Properties predicted by machine learning for real and hypothetical materials

| crystal | space group | method | remark | result |
|---|---|---|---|---|
| single-layer indium monoselenide/HfSiS | - | ML-r²SCAN+rVV10 with HSE06 band edges | this method failed a lab check | n-type Schottky barrier 0.63 eV |
| La2Sb deposited on 3C-SiC(110) | - | ML-r2SCAN meta-GGA | - | interface energy E_int 1.61 J m⁻² |
| β-Al0.5Ga1.5O3/β-Al1.25Ga0.75O3, (010) orientation, at the in-plane lattice constant of β-In0.25Ga1.75O3 | - | an ML model of a dielectric-dependent hybrid + spin-orbit coupling | this method failed a lab check | valence band offset ΔEv (positive if lower in the second layer) 0.15 eV |
| Bi4Rh3Mn | P-3 | ML-r2SCAN meta-GGA | - | estimated energy gap 0.00 eV |